| Formula | Symmetry | Case | Theory | Remark | Charge-state transition level (+/0) referenced to the VBM [eV] |
|---|---|---|---|---|---|
| BeNiAl3BO8 | Pmc21 | Al on Be's site | ML-HSE06 hybrid DFT | further charges may be stable | 4.92 |
| CdCu2GeS2Se2 | Fmm2, #42 | In_Cd | ML-DD-RSH-CAM | further charges may be stable | 1.58 |
| CaSnSe3 | R-3 | Se on Sn's site | ML-DD-RSH-CAM | further charges may be stable | 0.62 |
| Bi2O6ZnZr | R3, #146 | Al_Zn | ML-r²SCAN with HSE06 band edges | further charges may be stable | 3.35 |
| GaInO3 | R-3, #148 | Ca_In | ML-HSE06 hybrid DFT | further charges may be stable | 0.33 |
| Li3BN2 (lithium nitridoborate) | P21/c, #14 | N_i | ML-HSE06 hybrid DFT | further charges may be stable | 0.70 |
| SSe2Zn3 | Cc, #9 | Ni_Zn | ML-r²SCAN with HSE06 band edges | further charges may be stable | 0.25 |
| MoO4Zn | I41/amd, #141 | V_O | ML-HSE06 hybrid DFT | further charges may be stable | 3.31 |